Estimates for ideal, clean interfaces

CrB-type NiB(110)/hexagonal Ru(10-11) junction by estimated r²SCAN+rVV10 => work of separation 3.99 J/m2
Tl(0001) deposited on B-terminated aluminium diboride-structured MgB2(0001) by estimated r²SCAN+rVV10 (remark: this method has passed no lab check, and failed one on pairs that react) => work of separation 1.94 J/m2
tetragonal CuInSe2(101)/orthorhombic ZnAs(100) junction by estimated r²SCAN+rVV10 => work of separation 0.68 J/m2
orthorhombic Pd2B(101)/rhombohedral ZnSnF6(01-12) junction by estimated r²SCAN+rVV10 (remark: this method failed a lab check: work of separation) => work of separation 0.5 J/m2
Fm-3m Ni(110) on I4/mmm Pr2O2Te(103) by estimated r²SCAN+rVV10 (remark: this method failed a lab check: work of separation) => work of separation 1.96 J/m2
Al(001) on TiO2-ended SrTiO3(001) (cubic perovskite structure) by estimated r²SCAN+rVV10 (remark: this method failed a lab check: a work of adhesion's change between two substrates) => work of separation 1.19 J/m2
hexagonal Dy(10-11)/cubic ZrO2(111) junction by estimated r²SCAN+rVV10 (remark: this method failed a lab check: work of separation) => work of separation 2.02 J/m2
cubic Ir(110)/cubic Ag2MoO4(110) junction by estimated r²SCAN+rVV10 (remark: this method failed a lab check: work of separation) => work of separation 2.28 J/m2
Sr(001) deposited on rock salt-structured LiF(110) by estimated r²SCAN+rVV10 (remark: this method failed a lab check: a work of adhesion's change between two substrates) => work of separation 0.48 J/m2
monoclinic CuNbO3(021)/orthorhombic SrCaSi(001) junction by estimated r²SCAN+rVV10 => work of separation 2.14 J/m2
body-centered cubic W(110)/orthorhombic As2O5(110) junction by estimated r²SCAN+rVV10 (remark: this method failed a lab check: work of separation) => work of separation 3.18 J/m2
pyrite-type PdAs2(100)/rhombohedral CaUO4(01-12) junction by estimated r²SCAN+rVV10 (remark: this method failed a lab check: work of separation) => work of separation 0.85 J/m2
rhombohedral Ti5Al2C3(0001)/tetragonal Ni2B(101) junction by estimated r²SCAN+rVV10 => work of separation 4.97 J/m2
Cmcm Y3Ge4(001) on P-6m2 InSe(0001) by estimated r²SCAN+rVV10 (remark: this method failed a lab check: work of separation) => work of separation 0.72 J/m2
Li(110) on ThO2(110) (fluorite structure) by estimated r²SCAN+rVV10 (remark: this method failed a lab check: a work of adhesion's change between two substrates) => work of separation 1.09 J/m2
I41/amd Sn(100) on Fm-3m Ag(111) by estimated r²SCAN+rVV10 => work of separation 1.53 J/m2